1. Fr3Dy4Zr6Ti2AgO24 (Pc): ML-r2SCAN+U (remark: 4f levels left out) estimated E_g 3.10 eV
2. Na3LiMo6Se8 (P-1), (010) surface: ML-r2SCAN ionization energy 3.59 eV
3. cubic Ba2InPO6 (No. 225): ML-HSE06 estimated E_g 2.66 eV
4. (01-1)-oriented triclinic CaAl2HgTeSe5 surface (No. 2): ML-r2SCAN+rVV10 ionization energy 5.64 eV
5. bilayer HfNbS4: ML-r2SCAN+rVV10 (remark: this method failed a lab check) interfacial work of separation 0.325 J m⁻²
6. Rb2MgBr4 (Pbam): ML-r2SCAN+rVV10 estimated E_g 4.36 eV
7. film of Zn3Sn on amorphous ZrO2: ML-r2SCAN (remark: a learned potential made the glass; this method failed a lab check) eWF 4.04 eV
8. amorphous Ge9Si12Sb5Se41S33: ML-r2SCAN+D3 (remark: a learned potential made the glass) estimated E_g excluding tail states 2.04 eV
9. Cu16Zn7SnPb8Se32 (P-4), (001) surface: ML-r2SCAN γ_surf 0.37 J m⁻²
10. GaSb/InxAl1−xAs (x = 0.5625) interface, (001) orientation, at the in-plane lattice constant of InP: ML-HSE06 with spin–orbit coupling (remark: this method failed a lab check) valence band discontinuity ΔE_v (positive if higher in GaSb) 1.10 eV
11. InxAl1−xSb (x = 0.0625)/InxGa1−xSb (x = 0.5) interface, (001) orientation, at the in-plane lattice constant of In0.6875Al0.3125Sb: ML-HSE06 with spin–orbit coupling (remark: this method failed a lab check) conduction band discontinuity ΔE_c (positive if higher in In0.5Ga0.5Sb) -0.74 eV
12. tetragonal Hf2MoAu (No. 123): ML-r2SCAN shear modulus μ 51 GPa
13. LaScO3/PbGeO3 interface, (001) orientation, at the in-plane lattice constant of CaZr0.25Hf0.75O3: an ML model of a dielectric-dependent hybrid with spin–orbit coupling (remark: this method failed a lab check) valence band discontinuity ΔE_v (positive if higher in LaScO3) -0.80 eV
14. (21-30)-oriented hexagonal Y10Sc15Co8Cu12Ag5 surface (No. 174): ML-r2SCAN electron work function 3.24 eV
15. orthorhombic CaCd2S3 (No. 20), P_S center: an ML model of the study of a defect (r2SCAN+rVV10, against HSE06's band edges) (remark: further charges may be stable) ΔH_f of the defect at E_F = E_VBM + E_g/2 in its most favorable growth limit 1.38 eV
16. film of Lu3Si on amorphous ZrO2, interfacial oxygen 7 nm⁻²: ML-r2SCAN (remark: a learned potential made the glass) work of separation W_sep without relaxation 4.32 J m⁻²
17. amorphous IGZO (Ga:In:Zn = 70:21:9): ML-r2SCAN+rVV10 (remark: a learned potential made the glass) Young's modulus of elasticity 113 GPa
18. orthorhombic SrZnGeS4 (No. 40): ML-r2SCAN+rVV10 ε(0) 8.8
19. amorphous germanium niobium oxide (Ge0.63Nb0.37O2.185): ML-r2SCAN with HSE06's shift (remark: a learned potential made the glass; this method failed a lab check) estimated Tauc gap 4.71 eV
20. tetragonal KTlIn2Cl8 (No. 82): ML-HSE06 estimated E_g 4.72 eV
21. Ni12Se3O22 (Pmmm): ML-r2SCAN+U bulk modulus B_0 160 GPa
22. film of orthorhombic AgCuS(010) on tetragonal CuInSe2(110): ML-r2SCAN+rVV10 (remark: this method failed a lab check) separation work 0.58 J m⁻²
23. N in an hcp Co matrix (T = 500 K): ML-r2SCAN ΔG_seg (bulk → GB) -0.55 eV
24. (102)-oriented monoclinic Pr12SbAs3Se12 surface (No. 4): ML-r2SCAN (remark: 4f levels left out) ionization energy 4.34 eV
25. YTe/AlN(10-10): ML-r2SCAN interfacial energy 1.37 J m⁻²
26. monoclinic Rb2KUCl6 (No. 12): ML-r2SCAN+U+rVV10 hole effective mass 27.7 m_0
27. tetragonal PbF4(001) covered by tetragonal ZrAl3(001): ML-r2SCAN+rVV10 with HSE06 band edges (remark: this method failed a lab check) φ_Bn -0.13 eV
28. monoclinic C19H13BF2P2O2 (No. 9): ML-r2SCAN+rVV10 formation energy from the elements -0.29 eV/atom
29. film of largely disordered PtZr on amorphous Al2O3, interfacial oxygen 4.5 nm⁻²: ML-r2SCAN (remark: a learned potential made the glass; this method failed a lab check) eWF 3.96 eV
30. tetragonal Sc2TiAlO (No. 123): ML-r2SCAN bulk modulus B_0 119 GPa
31. tetragonal LaMg2H7 (No. 92), at 300 K: ML-r2SCAN phonon thermal conductivity of the isotopically pure crystal 5.5 W/(m K)
32. RbTlCdSe3 (C2/c): ML-r2SCAN+rVV10 shear modulus μ 9.6 GPa